Estimates for ideal, clean interfaces

1. P-3m1 CaMg2Sb2(0001) on R-3m Sr2NBr(0001): ML-r2SCAN+rVV10 work of separation 0.36 J/m²
2. ReO3(110) (rhenium trioxide structure)–Pt3Sn(111) interface: ML-r2SCAN+rVV10 (remark: this method has passed no lab check, and failed one on pairs that react) work of separation 0.55 J/m²
3. Fm-3m VN(100)/Fm-3m CdO(100) junction: ML-r2SCAN+rVV10 (remark: this method failed a lab check: work of separation) work of separation 1.45 J/m²
4. Pm-3m ErMg(111)/Fm-3m KCl(100) junction: ML-r2SCAN+rVV10 (remark: this method failed a lab check: work of separation) work of separation 0.43 J/m²
5. Fm-3m TiC(100)/Pm-3m LaSn3(110) junction: ML-r2SCAN+rVV10 work of separation 1.43 J/m²
6. MoC(10−10) (tungsten carbide structure)–K(110) interface: ML-r2SCAN+rVV10 (remark: this method has passed no lab check, and failed one on pairs that react) work of separation 1.26 J/m²
7. Sn-ended Zr2SnC(0001) (211 MAX structure)–Sb(0001) interface: ML-r2SCAN+rVV10 (remark: this method has passed no lab check, and failed one on pairs that react) work of separation 0.81 J/m²
8. Pm-3m Sr3BiN(110) on F-43m CuI(110): ML-r2SCAN+rVV10 work of separation 0.56 J/m²
9. F-43m GaN(110)/C2/c SrAl4O7(001) junction: ML-r2SCAN+rVV10 work of separation 1.44 J/m²
10. P4/mbm Hf3Ge2(100)/Cmcm ScSi(001) junction: ML-r2SCAN+rVV10 work of separation 2.89 J/m²
11. I41/amd Mo2N(001)/Pm-3m AuZn(100) junction: ML-r2SCAN+rVV10 work of separation 2.64 J/m²
12. Pnma SrCaSi(001)/C2/c LaNbO4(010) junction: ML-r2SCAN+rVV10 work of separation 0.74 J/m²
13. Cmcm Hf3AlN(001) on I4/mmm Li2CN2(101): ML-r2SCAN+rVV10 (remark: this method failed a lab check: work of separation) work of separation 1.02 J/m²
14. I4/mcm Hf2Si(001) on P63/mmc Zn(0001): ML-r2SCAN+rVV10 work of separation 3.16 J/m²
15. Pm-3n V3Ge(110)/Pm-3m HoRh(110) junction: ML-r2SCAN+rVV10 work of separation 3.95 J/m²
16. Pm-3m RbAu(110) on I-42d CuInSe2(103): ML-r2SCAN+rVV10 work of separation 0.75 J/m²
17. Fm-3m Co(111)/P6/mmm YGa2(10-11) junction: ML-r2SCAN+rVV10 work of separation 3.13 J/m²
18. P63/m Ti3Se4(10-10)/Fm-3m Ar(111) junction: ML-r2SCAN+rVV10 (remark: this method failed a lab check: work of separation) work of separation 0.17 J/m²
19. P4/mbm Mo3B2(110)/I4/mmm MoSi2(101) junction: ML-r2SCAN+rVV10 work of separation 5.25 J/m²
20. P63/mmc Ti(10-11)/C2/c Pd5B2(100) junction: ML-r2SCAN+rVV10 work of separation 4.42 J/m²
21. Fm-3m Ni(110) on I41/amd YVO4(110): ML-r2SCAN+rVV10 (remark: this method failed a lab check: work of separation) work of separation 1.39 J/m²
22. I-42m Ag2BaGeS4(001)/Fd-3m ZnAl2S4(100) junction: ML-r2SCAN+rVV10 work of separation 0.95 J/m²
23. I4/mcm TiSb2(112)/Im-3m V(111) junction: ML-r2SCAN+rVV10 work of separation 3.53 J/m²
24. Fm-3m Co2FeSi(110) on P6222 NbGe2(10-10): ML-r2SCAN+rVV10 work of separation 3.65 J/m²
25. Al3Sc(111) on N-ended Ti3AlN(001) (antiperovskite structure): ML-r2SCAN+rVV10 (remark: this method has passed no lab check, and failed one on pairs that react) work of separation 2.46 J/m²
26. Pm-3m Ba3SnO(110)/Fd-3m PrMg2(110) junction: ML-r2SCAN+rVV10 work of separation 0.89 J/m²
27. Pm-3m TiTc(111) on P6/mmm YGa2(0001): ML-r2SCAN+rVV10 work of separation 4.65 J/m²
28. P6/mmm TiB2(0001) on P-3m1 SrZn2P2(0001): ML-r2SCAN+rVV10 (remark: this method failed a lab check: work of separation) work of separation 2.96 J/m²
29. OsB2(210) (ruthenium diboride structure)–Ni(111) interface: ML-r2SCAN+rVV10 (remark: this method has passed no lab check, and failed one on pairs that react) work of separation 3.77 J/m²
30. C2/c BiVO4(110)/Pna21 MgGeN2(100) junction: ML-r2SCAN+rVV10 work of separation 1.53 J/m²
31. Cmcm Pd3Te2(010)/I41/amd ScVO4(101) junction: ML-r2SCAN+rVV10 (remark: this method failed a lab check: work of separation) work of separation 0.66 J/m²
32. P6/mmm TaB2(10-12)/P42/mnm NiF2(110) junction: ML-r2SCAN+rVV10 (remark: this method failed a lab check: work of separation) work of separation 1.66 J/m²